ML estimates for possibly hypothetical materials:

When orthorhombic IrPS (Pca2_1) is calculated with ML-DFT (r2SCAN), the static dielectric constant is 15.9. When amorphous 75B2O3·25Al2O3 is calculated with ML-r2SCAN+rVV10 (remark: a learned potential made the glass), the ΔE_form is -2.68 eV atom⁻¹. We ran ML-HSE06 on a learned potential's paths on oxygen vacancy diffusion in monoclinic SiTeO4 (C2) (ion charge: 2, path: the easiest) and found that its barrier height for migration is 0.62 eV. We ran ML-DFT (r2SCAN) on triclinic SrGa2SiSe6 (P1) and found that its κL (avg., isotopically pure, 300 K, r2SCAN-BTE) is 0.63 W/m-K. When tetragonal silver zinc gallium selenide AgZn2GaSe4 (I-42m) is calculated with ML-r2SCAN+rVV10, the bulk modulus K is 65 GPa. When a (111)-oriented surface of orthorhombic CaMn(CO3)2 (Amm2) (from the bulk band edges) is calculated with ML-hybrid DFT (HSE06), the ionization energy is 6.41 eV. When VNi3/Si(111), with Sr segregated at the interface is calculated with ML-DFT (r2SCAN), the interfacial energy is -0.11 J m⁻². When Mg5ScSn6Sb (Immm) is calculated with ML-DFT (r2SCAN), the estimated energy band gap is 0.00 eV.